In place of calculations or measurements, all entries below give a machine-learned model's estimate of what the named method would yield. Some random noise has been added.

The ML-estimated HSE06 value of the pair binding energy (energy of the isolated neutral defects minus that of the neutral pair) for Fe on the Ge sublattice and interstitial Cu in adjacent positions in the SiGe lattice is 1.9 eV.
For a single Zr interstitial paired with a single Cd atom replacing Si at nearest-neighbour distance in SiGe, ordered as zinc blende (the real alloy is random) (remark: all defects neutral), the ML-estimated HSE06 pairwise binding energy is 1.88 eV.
What does ML-estimated HSE06 give for the total binding energy (energy released on assembling the neutral cluster from isolated neutral defects) of a dopant-vacancy complex of composition SiP3V in Ge? 3.99 eV.
Estimated stepwise interstitial binding energy for a dopant-vacancy complex of composition P4V in Ge (Fd-3m) after capturing an extra Pt atom between lattice sites (remark: all defects neutral) (ML-estimated HSE06): 4.0 eV.
Using ML-estimated HSE06, we find that the total cluster binding energy for a vacancy with one Te and one Be on neighbouring lattice sites in Ge (remark: all defects neutral) is 3.60 eV.
ML-estimated HSE06 | an extra Sc atom between lattice sites directly beside a single As atom replacing Si in Si | association energy (energy released on pairing, with all species neutral) | 0.61 eV
With the ML-estimated HSE06 functional, the binding energy for one Co atom in an interstitial position paired with substitutional Na at nearest-neighbour distance in Si (Fd-3m) (remark: all defects neutral) works out to 2.81 eV.
Within the ML-estimated HSE06 approximation, the neutral-pair binding energy (positive when the pair is more stable than its separate neutral parts) for Mn on a host lattice site with P occupying one Ge site as its nearest neighbour in germanium takes the value about 1.8 eV.
Our ML-estimated HSE06 estimate of the complex binding energy (sum of the two neutral formation energies minus that of the neutral pair) for a defect pair in silicon with Br occupying one Si site next to the F_i defect is 2.37 eV.
We report the ML-estimated HSE06 binding energy (drop in energy from two distant neutral defects to one neutral pair) for Na at a site normally held by Ge as a nearest neighbour of a single Sr atom replacing Ge in germanium as 2.7 eV.
ML-estimated HSE06 puts the binding energy (cost of moving the two defects far apart, all species neutral) for the first-neighbour pair formed by Ta occupying one Si site and a single Nb atom replacing Ge in SiGe, ordered as zinc blende (the real alloy is random) at about 2.3 eV.
What does ML-estimated HSE06 give for the capture energy (drop in energy on adding one neutral interstitial to the neutral cluster) of an extra Pd atom between lattice sites attached to a complex of one vacancy and two B on adjoining lattice sites in Ge? 3.13 eV.
